Estimates for ideal, clean interfaces

| Formula | Theory | Remark | Ideal work of separation (W_sep) [J/m2] |
|---|---|---|---|
| Fm-3m AcH2(110) on Pm-3m HoRh(110) | ML-estimated r2SCAN+rVV10 | - | 1.7 |
| TaN(11-20) [P-6m2] on a WSi2(110) substrate | ML-estimated r2SCAN+rVV10 | - | 3.6 |
| Im-3m Ta(110) on R-3m Bi2Te2S(0001) | ML-estimated r2SCAN+rVV10 | this method failed a lab check: work of separation | 2.2 |
| K2PtS2(011) on a BaZnF4(110) substrate | ML-estimated r2SCAN+rVV10 | - | 0.8 |
| Ag(111) on a MnSb(10-10) substrate | ML-estimated r2SCAN+rVV10 | - | 1.4 |
| YCu5(10-10) on a MgPdF6(0001) substrate | ML-estimated r2SCAN+rVV10 | this method failed a lab check: work of separation | 6.9 |
| TiAl(101) on a Ti3AlC(111) substrate | ML-estimated r2SCAN+rVV10 | - | 4.9 |
| GaTe(20-1) on a BiCuS2(001) substrate | ML-estimated r2SCAN+rVV10 | - | 0.3 |